ML estimates for known or invented materials (not first-principles results)

Crystal, Symmetry, System, Theory, Remark, Result
Ba0.5Ca0.5TiO3/AgTaO3 on a (001) BaTiO3 substrate, -, -, an ML model of a dielectric-dependent hybrid + SOC, this method failed a lab check, valence band lineup (first layer measured from the second layer) -0.31 eV
Mn2(BO3)F, Pnma, "(111) facet, from the bulk band edges", ML-HSE06, -, valence band maximum below the vacuum level 5.79 eV